None of the values below was calculated or measured; each is a machine-learned estimate of what the named method would yield. Some random noise has been added.

In this work, the binding energy (positive if they attract) (between neutral defects) for the O-H pair (O_As–H_i) in zinc-blende gallium arsenide at the surrogate HSE level is 1.9 eV.
If you need the Eb for neutral defects (energy cost of separating the pair) for Ru on Zn's site next to interstitial Ti in wurtzite ZnO (P63mc), surrogate HSE gives 3.1 eV.
Note that the surrogate HSE association energy for neutral pair from neutral constituents (energy cost of separating the pair) for the (Pd_i–Sr_Zn) defect complex in zincblende ZnSe (F-43m, no. 216) is 0.2 eV.
If surrogate HSE is used for N on Se's site next to interstitial Cu in zinc-blende ZnSe (F-43m), the resulting complex binding energy for neutral pair from neutral constituents (positive means attraction) is 2.5 eV.
If you need the complex binding energy for neutral pair from neutral constituents (> 0 is attractive) for a substitutional silicon impurity at the gallium site complexed with a substitutional scandium impurity at the gallium site in gallium antimonide (GaSb), surrogate HSE gives 0.63 eV.
The surrogate HSE number for the association energy for neutral pair from neutral constituents (isolated defects minus complex) of an As dopant on a C site paired with interstitial O in 4H-SiC (P6₃mc) is 2.1 eV.
For the first-neighbour pair formed by a single bismuth atom replacing Se and a single platinum adatom in 1L-MoSe2, the surrogate HSE neutral-pair binding energy is about 1.8 eV.
Within surrogate HSE, the complex binding energy (neutral defects, energy released on pairing) for Co at an interstitial site neighboring a S substitutional on O in bromellite (BeO) comes to about 0.52 eV.
The surrogate HSE number for the E$_b$ for neutral defects (> 0 is attractive) of O on Te's site next to interstitial Nb in ZnTe (F-43m) is 1.3 eV.
Evaluating the Eb for neutral defects (positive if bound) for As on Zr's site next to Nb on Si's site in ZrSiO4 (I41/amd) with surrogate HSE gives about 2.1 eV.
The surrogate HSE number for the pairing energy for neutral defects (> 0 is attractive) of Sn-site Ba paired with Sn-site Ta (Ba$_{\mathrm{Sn}}$–Ta$_{\mathrm{Sn}}$) in rutile SnO$_2$ is 3.4 eV.
Here the pair binding energy (isolated defects minus complex) for neutral defects for a complex of niobium on the hafnium site and zirconium on the hafnium site (Nb_Hf–Zr_Hf) in orthorhombic hafnium oxide (HfO₂) (Pca2₁, no. 29) is given by surrogate HSE as about 0.8 eV.
If surrogate HSE is used for Bi on O's site next to S on O's site in rhombohedral LaAlO3 (R-3c), the resulting pairing energy (neutral defects, positive if bound) is 0.9 eV.
The value we adopt for the surrogate HSE binding energy (positive means attraction) for neutral pair from neutral constituents of the Be_Si-S_C associate in 4H-SiC is 5.25 eV.
The surrogate HSE functional places the pairing energy (energy released on pairing) for neutral defects for the Be–As complex (BeZr–AsHf) in monoclinic ordered Hf0.5Zr0.5O2 (Pc, chemically ordered alloy) at 4.60 eV.
In this work, the binding energy (positive if they attract) (between neutral defects) for Cl on O's site next to Cl on O's site in wurtzite BeO (P63mc) at the surrogate HSE level is -0.4 eV.
With the surrogate HSE functional, the complex binding energy (neutral pair from neutral constituents, isolated defects minus complex) for F in an interstitial position neighboring Co in an interstitial position in wurtzite zinc(II) oxide (P63mc) works out to 3.8 eV.
Entry for the Zr-N pair (Zrᵢ–N_{O}) in cuprite Cu₂O: surrogate HSE binding energy (neutral pair from neutral constituents, positive = bound) = about 1.9 eV.
